Estimated by a model fitted to DFT

Within ML-predicted HSE06, S on O's site next to Si on O's site in rhombohedral LaAlO3 in R-3c (remark: shallow levels aren't counted) is found to have a location of ε(-1/-2) above the valence band edge of 3.84 eV. Within ML-HSE06, In on Ga's site next to a vacancy of Ga in wurtzite GaN in P63mc (remark: shallow levels aren't counted) is found to have a ε(-1/-2) − E_V of 1.85 eV. Within estimated HSE06, a nickel atom at an interstitial site beside boron replacing a calcium atom in fluorite CaF2 (remark: shallow levels aren't counted) is found to have an energy of the -1/-2 transition above the valence band top of 8.66 eV. The nearest-neighbour configuration of In on the C sublattice and substitutional O on the C site in 4H-SiC was studied in ML-predicted HSE06 (remark: shallow levels aren't counted), where its transition level above valence band (+3/+2) equals 0.13 eV.